Learned estimates of DFT results for real and hypothetical materials.

* SnCu₂GeN₄(010) slab (Pc): an ML model of the study of adsorption in HSE06+D4 (starting from r²SCAN+rVV10's structures) S* adsorption energy ΔE_ads (hybrid DFT, HSE06+D4) -0.62 eV
* amorphous Y–Si–Al–Ti–O (21.9 at.% Y, 9.5 at.% Si, 4.9 at.% Al, 1.5 at.% Ti and 62.2 at.% O): ML-HSE06 hybrid DFT (remark: a learned potential made the glass) predicted electronic band gap taking tail states into account 5.01 eV
* amorphous Al–Ta–Te–O (17.8 at.% Al, 12.6 at.% Ta, 3.8 at.% Te and 65.8 at.% O): ML-r2SCAN meta-GGA (remark: a learned potential made the glass) per-atom formation energy -2.87 eV per atom
* Co₆TiLu₂Si₃O₁₇ (C2/c): ML-GW (G₀W₀@r²SCAN) predicted band gap 2.82 eV
* SrSnO₃/YScO₃ interface, coherently strained to (001)-oriented LaSc₀.₂₅In₀.₇₅O₃: an ML model of a dielectric-dependent hybrid+SOC (remark: this method failed a lab check) Ev(SrSnO₃) - Ev(YScO₃) -0.73 eV
* Cu2Cr3As2O2 (I4/mmm), neutral Cu vacancy, Cu-rich: ML-r2SCAN meta-GGA formation energy E_f 0.17 eV
* P2Si5As (Pna21): ML-r²SCAN+D4 bulk modulus 47.3 GPa
* Dy₂SiO₅(001) slab (C2/c), from the bulk band edges: ML-HSE06 hybrid DFT (remark: 4f levels left out) ionization energy 6.54 eV
* HgI₂(001) on a Ti(0001) substrate: ML-r²SCAN+rVV10 (remark: this method failed a lab check) W_sep 2.38 J m-2
* Li₂N₂H₁₂B₂ (P2₁2₁2₁): ML-r²SCAN+rVV10 average electron effective mass 1.29 mₑ
* Cr6TlTe2 (P-31m): ML-r2SCAN meta-GGA intraband plasma frequency 1.96 eV
* CuGa₂/Ge(111) Schottky junction: ML-r²SCAN with HSE06 band edges (remark: this method failed a lab check) electron Schottky barrier 0.69 eV
* ZrRh₃/GaAs(100) Schottky junction: ML-r²SCAN with HSE06 band edges (remark: this method failed a lab check) electron Schottky barrier 0.57 eV
* europium(II) chloride fluoride (R3̄m), at 300 kelvin: ML-r2SCAN meta-GGA isotope-pure lattice thermal conductivity (LTC) 2.85 W/(m·K)
* ZrNiMgO₄ (P4/nmm): ML-r²SCAN+U average electron effective mass 0.83 mₑ
* Mo₃Nd₂O₁₂ (I4/mcm): ML-r2SCAN meta-GGA average electron effective mass 1.83 mₑ
* MnTbSi (Pnma): ML-r2SCAN meta-GGA formation energy -0.65 eV per atom
* Li2CuAsS4 (I-4): ML-r2SCAN meta-GGA (remark: without LO-TO splitting) highest-frequency Γ mode without LO–TO splitting 407 cm^-1
* amorphous SbTe (atomic ratio Sb:Te = 58:42): an ML model of a learned potential density (d) 6.09 g/cc
* Co2TeC3 (R3m): ML-r2SCAN meta-GGA bulk modulus 108 GPa
* amorphous Ta–Zr–Ge–Hf–O (10.4 at.% Ta, 9.8 at.% Zr, 7 at.% Ge, 4.4 at.% Hf and 68.4 at.% O): ML-r²SCAN+rVV10 (remark: a learned potential made the glass) Young modulus 102 GPa
* GaCuLa₂O₆ (C2/m): ML-r²SCAN+U bulk modulus 164 GPa
* Ni₂Y₂O₅ (I4/mmm): ML-r²SCAN+U formation energy -2.54 eV per atom
* Hf(0001)/1L-Sb₂Te₃: ML-r²SCAN+rVV10 with HSE06 band edges (remark: this method failed a lab check) electron Schottky barrier -0.17 eV